Within ML-DD-r²SCANH with spin-orbit coupling, ordered Ba2Sr0.5Ca0.5TeO6 (P-1) is found to have an excess of the least direct gap over the band gap by DD-r2SCANH of 0.07 eV. SrNiAg4Bi3 (Pmm2) was studied in ML-r²SCAN, where its cohesive energy equals 2.9 eV/atom. Within ML-r²SCAN+rVV10, AgBiMg3Se5 (Fdd2) is found to have a density of 5.3 g/cm³. Within ML-HSE06, Te20O41 (P1) is found to have an estimated least direct gap of 4.0 eV. Cd0.9375Mg0.0625Te/CdSe0.375Te0.625 on CdTe(001) was studied in ML-HSE06+SOC, where its estimated first layer's gap equals 1.4 eV. BaO6PtTe (P312) was studied in ML-r²SCAN, where its largest clamped film e31f equals 0.5 C/m². K2UOS3 (Cm) was studied in ML-r²SCAN+rVV10, where its lead of parallel spins over the best other order equals -4 meV per magnetic atom. Sr2UO5 (P21/c) was studied in ML-PBEsol, where its Young's modulus equals 98 GPa. Within ML-r²SCAN, Cr2MgS8V2 (Imm2) is found to have a zero point energy of 45 meV/atom. Within ML-r²SCAN, Hf7C8 (Fm-3m) is found to have a cohesive energy of 7.8 eV/atom. Within ML-r²SCAN, B12Mg3Mo2Ni3O30 (Cm) is found to have a vibrational free energy (50 K) of 110 meV/atom. MgOSeZn (P6_3mc) was studied in ML-r²SCAN, where its hole Frohlich coupling equals 1.7. As4Ca2Ir3Ru (P4mm) was studied in ML-r²SCAN, where its volume equals 18 Å³ per atom. Ga3Ge2In6Pt36Ti (P6_3/mmc) was studied in ML-r²SCAN, where its reflectance (633 nm) equals 62 %. Within ML-r²SCAN+rVV10, amorphous Sn50W28Ga22 oxide (remark: a learned potential made the glass) is found to have a mean bond length of 1.97 Å. Within ML-r²SCAN+rVV10, CGeO4 (Pmn2_1) is found to have an estimated least direct gap of 4.4 eV.